Learned estimates of DFT results for materials that may not exist (not calculations).

compound, functional, remark, formation energy [eV atom⁻¹]
Sr0.49Si0.34Sc0.17O1.425 glass, ML-DFT-r2SCAN, a learned potential made the glass, -3.27